Crystal  Symmetry  Method  Imaginary part of the interband dielectric function at 0.75 eV
AgPt<sub>4</sub>  I4/m, no. 87  ML-r²SCAN  100
Ca<sub>3</sub>RuAl<sub>3</sub>Ge<sub>2</sub>  P-62m, no. 189  ML-r²SCAN  19
NbNiGa  R3m, no. 160  ML-r²SCAN  39
Hf<sub>2</sub>Cu<sub>2</sub>Mg  P4/mbm, no. 127  ML-r²SCAN  44
CeReRuB<sub>6</sub>  Imm2, no. 44  ML-r²SCAN  38
Sr6Al2Sn3Bi3  C2/m  ML-r²SCAN  10
SrCo<sub>4</sub>Zn<sub>8</sub>  I4/mmm, no. 139  ML-r²SCAN  39
Y<sub>3</sub>Sc<sub>4</sub>Ge<sub>12</sub>Mo<sub>3</sub>  Cm, no. 8  ML-r²SCAN  40
TaRh3Ni  Cm  ML-r²SCAN  83
La<sub>3</sub>ZrO  P6<sub>3</sub>/mmc, no. 194  ML-r²SCAN  60
Ti2Ru2CN  P-62m  ML-r²SCAN  27
La<sub>4</sub>Pt<sub>3</sub>Au<sub>5</sub>  Pm, no. 6  ML-r²SCAN  43
Sc3Zn8In  R3m  ML-r²SCAN  70
MgAuGa<sub>3</sub>  Im-3m, no. 229  ML-r²SCAN  74
Pt<sub>5</sub>Au<sub>3</sub>Al  C2/m, no. 12  ML-r²SCAN  65
GaNi<sub>2</sub>Sb<sub>6</sub>Os<sub>24</sub>  Immm, no. 71  ML-r²SCAN  59